tetragonal Sr2TiO4 (001) with a cubic ThO2 (110) overlayer, fit 2 was studied in ML-r2SCAN+rVV10 with HSE06 band edges, where its valence band offset (ThO2 relative to Sr2TiO4) equals -0.42 eV.

Within ML-r2SCAN+rVV10 with HSE06 band edges, trigonal MgCl2 (0001) with a cubic Cu3VSe4 (110) overlayer is found to have a valence band offset (Cu3VSe4 relative to MgCl2) of 4.72 eV.

Within ML-r2SCAN+rVV10 with HSE06 band edges, tetragonal Bi2O2Se (103) with a tetragonal InGaAs2 (112) [zincblende (110)] overlayer is found to have a valence band offset (InGaAs2 relative to Bi2O2Se) of 1.00 eV.

Within ML-r2SCAN+rVV10 with HSE06 band edges, hexagonal MoS2 (0001) with an orthorhombic BaSiN2 (010) overlayer, fit 2 is found to have a valence band offset (BaSiN2 relative to MoS2) of 0.67 eV.

hexagonal CdSe (11-20) with an orthorhombic Sr2PdO3 (001) overlayer was studied in ML-r2SCAN+rVV10 with HSE06 band edges, where its valence band offset (Sr2PdO3 relative to CdSe) equals 0.15 eV.

Within ML-r2SCAN+rVV10 with HSE06 band edges, cubic AlSb (110) with an orthorhombic Ag2BaSnSe4 (100) overlayer is found to have a valence band offset (Ag2BaSnSe4 relative to AlSb) of 0.33 eV.

Within ML-r2SCAN+rVV10 with HSE06 band edges, trigonal Te (10-10) with an orthorhombic K2Se3 (100) overlayer is found to have a valence band offset (K2Se3 relative to Te) of -0.95 eV.

tetragonal CuInS2 (110) with a rhombohedral ZnPtF6 (01-12) overlayer was studied in ML-r2SCAN+rVV10 with HSE06 band edges, where its valence band offset (ZnPtF6 relative to CuInS2) equals -2.86 eV.